Formula  Space group  Theory  Estimated energy gap [eV]
triclinic Li24FeCr7O28  #1  ML-DFT-HSE06  2.26
Mg3Ga2N4  P42/n  ML-DFT-HSE06  2.62
tetragonal Ca3Al2Ge3O12  #142  ML-G0W0 with spin-orbit coupling  6.54
tetragonal RbTl2PSe4  #121  ML-DD-r²SCANH with spin-orbit coupling  1.87
monoclinic Lu7MnAg9Cl34  #12  ML-DFT-HSE06  0.37
rhombohedral La3Se2F2  #166  ML-DFT-HSE06  0.00
monoclinic Sc6Si2Te3O  #12  ML-DFT-HSE06  0.00
BaCa2Cd12Te15  Cm  ML-DFT-HSE06  1.81
PbVO3(OH)  Pc  ML-DFT-HSE06  3.76
orthorhombic Y3Si2O8Br  #53  ML-DFT-HSE06  5.89
hexagonal LuRhO3  #185  an ML model of an optimally tuned hybrid with spin-orbit coupling  2.89
Zn2Ni2O5  P-1  ML-DFT-HSE06  1.62
monoclinic Rb6Ti2O7  #14  ML-GW (G0W0 from r²SCAN)  5.90
orthorhombic Cs3NaH13C4N11  #57  ML-DFT-HSE06  5.82
orthorhombic InAl31N32  #44  ML-HSE06+D3  5.09
orthorhombic CaAl2Se2S2  #40  ML-DFT-HSE06  4.12
rhombohedral K8CaCr6FeF24  #148  ML-DFT-HSE06  2.70
hexagonal MoMn2C2  #187  ML-DFT-HSE06  0.00
tetragonal RbW2O4F5  #121  ML-HSE06+D3  4.95
orthorhombic MgCaO2  #63  ML-DFT-HSE06  5.18
monoclinic Cs3AcBi2S6  #12  ML-DFT-HSE06  2.93
trigonal Zn3Cd3As2H6  #162  ML-DFT-HSE06  1.00
BiAsSe  Pbam  ML-DFT-HSE06  0.04
rhombohedral Li3AgSb4Se4Sn4  #160  ML-DFT-HSE06  0.27
AlB2-type ThAl2  -  ML-DFT-HSE06  0.00
rhombohedral potassium bromate  #160  ML-evGW0  7.17
rhombohedral Sn4S3  #166  ML-DFT-HSE06  0.00
rhombohedral ScBS3  #167  ML-DD-RSH-CAM  3.16
triclinic H11C9N3O8  #1  ML-DFT-HSE06  3.99
orthorhombic Ca3PdSb2  #62  ML-DFT-HSE06  0.40
AgNaInPTe4  I-4  ML-HSE06+D3  1.38
Fe3GaB2  P6/mmm  ML-DFT-HSE06  0.00